crystal, symmetry, system, method, remark, result
Gd6Zn11Fe11, "Pnma, no. 62", -, ML-r2SCAN, -, predicted band gap 0.00 eV
MgAl2SiN4, "I-42m, no. 121", manganese substitutional on magnesium (Mn_Mg), ML-HSE06, further charges may be stable, transition level above valence band (0/-1) 4.50 eV
ZnCN2 (zinc cyanamide), "I-42d, no. 122", lithium substitutional on zinc (Li_Zn), ML-r2SCAN with HSE06 band edges, further charges may be stable, transition level above valence band (0/-1) 1.06 eV
"(C,Ti)O_x-inserted amorphous SiO2/HfO2 (inserted cations: 50% C, 50% Ti)", -, -, ML-r2SCAN, a learned potential made the glass; this method failed a lab check; the HfO2 is largely crystalline, threshold shift -0.274 V
ScNiAs, "Pnma, no. 62", (101) surface plane, ML-r2SCAN, -, surface energy 1.41 J/m2
Nb, Im-3m, dilute Mn solute, ML-r2SCAN, -, heat of solution from its element 0.19 eV
trigonal Ag2F(10-10) on monoclinic HfO2(11-1), -, -, ML-r2SCAN+rVV10 with HSE06 band edges, this method failed a lab check, electron barrier 3.12 eV
Sc2ZrZn5, "Amm2, no. 38", -, ML-r2SCAN, -, plasma frequency 3.19 eV
Cu2HfTe2Se, "C2/m, no. 12", "tellurium vacancy (V_Te), Δμ at the growth limit of lowest defect ΔH_f", ML-r2SCAN with HSE06 band edges, further charges may be stable, formation energy with Fermi level in mid gap 2.88 eV
ordered In0.25Ga0.75N, "Cm, no. 8", vanadium substitutional on gallium, "an ML model of the study of a defect (r2SCAN, against HSE06's band edges)", further charges may be stable, "defect's formation energy in mid-gap, under the growth that favours it 0.13 eV"
amorphous Si56B36La8 oxide, -, -, ML-r2SCAN+rVV10, a learned potential made the glass, formation energy -2.89 eV/atom
Ca8V3MoAs3P, "Cmcm, no. 63", (101) surface plane, ML-r2SCAN, -, work function 2.83 eV
Sr4PtRhS3O15, "P-1, no. 2", T = 300 K, ML-r2SCAN, -, isotopically pure lattice thermal conductivity 1.75 W/(m K)
Be2Nb2O7, "C2/m, no. 12", (010) surface plane, ML-r2SCAN, -, ionization energy 7.55 eV
Sr2Ru2GeN, "Immm, no. 71", (010) surface plane, ML-LDA, -, work function 2.60 eV
La6RhPtIn2, "P-1, no. 2", -, ML-r2SCAN, -, energy of formation -0.68 eV/atom